Machine-learning estimates, not calculations

C on Si's site next to Ga on C's site in 3C-SiC [F-43m] was studied in ML-HSE06 hybrid DFT, where its pairing energy ((C_Si–Ga_C)^{2+} formed from C_Si^{0} + Ga_C^{2+}, positive means attraction) equals 2.12 eV.

A complex of cadmium substituting for aluminum and a vacancy on the oxygen sublattice in theta-alumina was studied in ML-HSE06 hybrid DFT, where its pairing energy ((Cd_Al–V_O)^{-} formed from Cd_Al^{-} + V_O^{0}, positive means attraction) equals 1.4 eV.

A complex of the fluorine interstitial and the iron interstitial in Cu2O (cuprous oxide) [Pn-3m, no. 224] was studied in ML-HSE06 hybrid DFT, where its pairing energy (Fermi energy at the conduction band edge, positive means attraction) equals 0.47 eV.

Within surrogate HSE06 hybrid DFT, a complex of carbon substituting for oxygen and hafnium substituting for tin in cassiterite (tin dioxide) is found to have a pairing energy ((C_O–Hf_Sn)^{2+} formed from C_O^{2+} + Hf_Sn^{0}, positive means attraction) of 0.07 eV.

Within estimated HSE06 hybrid DFT, Cu on Ge's site next to interstitial Li in diamond-cubic Ge [Fd-3m] is found to have a pairing energy ((Cu_Ge–Li_i)^{0} formed from Cu_Ge^{-} + Li_i^{+}, positive means attraction) of 0.57 eV.

Within surrogate HSE06 hybrid DFT, a complex of arsenic substituting for oxygen and the hydrogen interstitial in MgO (magnesium oxide) is found to have a pairing energy ((As_O–H_i)^{+} formed from As_O^{0} + H_i^{+}, positive means attraction) of 0.78 eV.

Within surrogate HSE06 hybrid DFT, a complex of hafnium substituting for cadmium and selenium substituting for tellurium in CdTe (cadmium telluride) is found to have a pairing energy (neutral defects, positive means attraction) of 0.24 eV.

Within ML-HSE06 hybrid DFT, a complex of arsenic substituting for tungsten and titanium substituting for tungsten in 2H-tungsten diselenide [P63/mmc, no. 194] is found to have a pairing energy (Fermi energy at the conduction band edge, positive means attraction) of -0.81 eV.

Within ML-predicted HSE06 hybrid DFT, Zr on Si's site next to interstitial F in HfSiO4 [I41/amd] is found to have a pairing energy (neutral defects, positive means attraction) of 0.75 eV.

Within ML-estimated HSE06 hybrid DFT, a complex of magnesium substituting for aluminum and the nitrogen self-interstitial in AlN (aluminum nitride) is found to have a pairing energy ((Mg_Al–N_i)^{+} formed from Mg_Al^{0} + N_i^{+}, positive means attraction) of 1.46 eV.

Within estimated HSE06 hybrid DFT, a complex of sodium substituting for calcium and niobium substituting for calcium in fluorite calcium fluoride is found to have a pairing energy ((Na_Ca–Nb_Ca)^{-} formed from Na_Ca^{-} + Nb_Ca^{0}, positive means attraction) of 0.09 eV.

Ni on Zr's site next to S on O's site in monoclinic ZrO2 [P21/c] was studied in ML-predicted HSE06 hybrid DFT, where its pairing energy (Fermi energy at mid-gap, positive means attraction) equals 1.15 eV.

Within ML-predicted HSE06 hybrid DFT, a complex of the copper interstitial and the nitrogen self-interstitial in GaN (gallium nitride) is found to have a pairing energy ((Cu_i–N_i)^{2+} formed from Cu_i^{+} + N_i^{+}, positive means attraction) of -0.06 eV.

A complex of boron substituting for titanium and tin substituting for titanium in anatase titanium dioxide [I41/amd, no. 141] was studied in ML-predicted HSE06 hybrid DFT, where its pairing energy ((B_Ti–Sn_Ti)^{0} formed from B_Ti^{0} + Sn_Ti^{0}, positive means attraction) equals 0.21 eV.

Within ML-estimated HSE06 hybrid DFT, a complex of niobium substituting for zinc and a vacancy on the zinc sublattice in zinc-blende ZnS is found to have a pairing energy ((Nb_Zn–V_Zn)^{2-} formed from Nb_Zn^{0} + V_Zn^{2-}, positive means attraction) of 0.29 eV.

Within ML-HSE06 hybrid DFT, a complex of sodium at a substitutional site and zinc at a substitutional site in Si (silicon) is found to have a pairing energy (Fermi energy at the valence band edge, positive means attraction) of 1.87 eV.

A complex of carbon substituting for antimony and gallium on the antimony site in GaSb (gallium antimonide) was studied in estimated HSE06 hybrid DFT, where its pairing energy (Fermi energy at the conduction band edge, positive means attraction) equals -0.35 eV.

A complex of sulfur substituting for nitrogen and a vacancy on the silicon sublattice in beta-silicon nitride was studied in ML-HSE06 hybrid DFT, where its pairing energy ((S_N–V_Si)^{3-} formed from S_N^{+} + V_Si^{4-}, positive means attraction) equals 4.84 eV.

A complex of aluminum substituting for molybdenum and zirconium substituting for molybdenum in 2H-molybdenum disulfide was studied in ML-HSE06 hybrid DFT, where its pairing energy ((Al_Mo–Zr_Mo)^{3-} formed from Al_Mo^{-} + Zr_Mo^{2-}, positive means attraction) equals -0.67 eV.

Within surrogate HSE06 hybrid DFT, a complex of molybdenum substituting for gallium and a vacancy on the arsenic sublattice in CuAu-I ordered InGaAs2 [P-4m2, no. 115] (alloy with ordered site occupancy) is found to have a pairing energy (Fermi energy at the valence band edge, positive means attraction) of -0.03 eV.

Within surrogate HSE06 hybrid DFT, a complex of sulfur substituting for oxygen and the chromium interstitial in bixbyite indium oxide [Ia-3, no. 206] is found to have a pairing energy ((S_O–Cr_i)^{7+} formed from S_O^{4+} + Cr_i^{3+}, positive means attraction) of -2.71 eV.

Cl on O's site next to N on O's site in hexagonal La2O3 [P-3m1] was studied in ML-HSE06 hybrid DFT, where its pairing energy ((Cl_O–N_O)^{5+} formed from Cl_O^{+} + N_O^{4+}, positive means attraction) equals 0.02 eV.

Sn on In's site next to interstitial Fe in zinc-blende InP [F-43m] was studied in ML-HSE06 hybrid DFT, where its pairing energy (neutral defects, positive means attraction) equals 0.04 eV.

Ag on Hf's site next to N on O's site in HfO2 [Pca21] was studied in ML-HSE06 hybrid DFT, where its pairing energy ((Ag_Hf–N_O)^{4-} formed from Ag_Hf^{3-} + N_O^{-}, positive means attraction) equals -0.49 eV.